Machine-learning estimates, not calculations

| crystal | method | remark | result |
|---|---|---|---|
| P63/mmc Ti(10-10) on Im-3m Nb(100) | estimated r2SCAN+rVV10 | - | interface separation energy 4.2 J/m² |
| tetragonal CuAu (001)/hexagonal Co (10-10) | estimated r2SCAN+rVV10 | - | interface separation energy 3.3 J/m² |
| orthorhombic PtF4 (100)/tetragonal AgLaOS (001) | estimated r2SCAN+rVV10 | - | interface separation energy 1.4 J/m² |
| cubic Li (100)/orthorhombic PtSi (100) | estimated r2SCAN+rVV10 | - | interface separation energy 2.5 J/m² |
| hexagonal NbAu2 (10-11)/hexagonal Ta2GaC (0001) | estimated r2SCAN+rVV10 | - | interface separation energy 4.7 J/m² |
| I41md NbP(101) on P-3m1 ZrSe2(0001) | estimated r2SCAN+rVV10 | this method failed a lab check: work of separation | interface separation energy 0.5 J/m² |
| tetragonal Cr5B3 (001)/cubic NbRh3 (110) | estimated r2SCAN+rVV10 | - | interface separation energy 5.2 J/m² |
| P6/mmm Li3N(10-10) on I41/a CaWO4(101) | estimated r2SCAN+rVV10 | - | interface separation energy 1.2 J/m² |
| hexagonal MoS2 (0001)/hexagonal YSF (0001) | estimated r2SCAN+rVV10 | - | interface separation energy 0.2 J/m² |
| rhombohedral Ni3C (01-12)/hexagonal Be (0001) | estimated r2SCAN+rVV10 | - | interface separation energy 4.1 J/m² |
| La(001) on MgO(001) (rock salt structure) | estimated r2SCAN+rVV10 | this method failed a lab check: a work of adhesion's change between two substrates | work of interfacial separation per unit area 0.5 J/m² |
| P4/nmm TmOI(001) on P-3m1 MgBr2(0001) | estimated r2SCAN+rVV10 | - | interface separation energy 0.2 J/m² |